Learned estimates of DFT results for known or invented materials:

Crystal, Symmetry, Functional, Onset of direct absorption at 1 per μm [eV]
Bi1 In3 Mo12 Se18 Sr2, Cmc2_1, ML-r2SCAN shifted to the HSE06 gap+SOC, 1.03